Estimates, from a fitted model

# ML-estimated point of fusion [K]; ML-estimated Debye characteristic temperature [K]; ML-estimated formation enthalpy [eV/atom]; ML-estimated thermal conductivity k [W/(m K)]; ML-estimated average atomic volume [Å³ per atom]
Zn3Bi2 = 727 158 -0.02 1.8 25.7
LaTeF = 1768 265 -2.99 2.5 23.8
AgGeI5 = 495 112 -0.31 0.33 38.3
Ti0.3Hf0.7O2 = 2340 486 -3.63 3.6 11.36
CeAg8WO8 = 1141 200 -1.14 0.60 15.05
Ti3Ge = 1851 375 -0.48 13 16.29
SrY2I8 = 900 120 -1.67 0.54 42.4
CaSc = 1236 281 -0.02 38 32.8
Na3InSe3 = 995 188 -1.09 1.1 27.1
AsPd = 993 240 -0.40 19 16.76
GaKS2 = 1174 249 -1.26 2.8 24.9
I6Rb2Ti = 762 109 -1.26 0.45 40.8
FeB4O7 = 1363 904 -2.48 9 7.97
HfZrW = 2254 220 -0.08 23 20.4
SrGa2S4 = 1394 290 -1.39 2.1 23.6
ErAs2 = 1612 277 -1.02 6.6 21.1
GaH9C3 = 293 268 -0.06 2.6 10.19
In2Fe = 947 261 0.03 8 18.82
CdPd3 = 1521 252 -0.29 65 15.67
Al2NiS4 = 1466 346 -1.13 4.5 18.37
NCl3 (space group C2/m) = 194 160 0.08 1.7 25.0
IrI3 = 829 127 -0.22 2.0 32.2
Li0.1Ag0.9AlTe2 = 1079 181 -0.47 0.9 29.4
Si13Ni3 = 1059 545 -0.15 30 14.93